formula, theory, n-type SBH [eV]
Ga2O3(010) (β-gallia type)/Ir(111) interface, ML-r2SCAN+rVV10 with HSE06 band edges, 1.4
B-type pentoxide-type Nb2O5(100)/Pd(111) interface, ML-r2SCAN+rVV10 with HSE06 band edges, 0.6